Surrogate-model predictions

SiC, W in interstitial configuration with charge 0, 3C by ML-predicted r2SCAN → hopping barrier for long-range diffusion 2.02 eV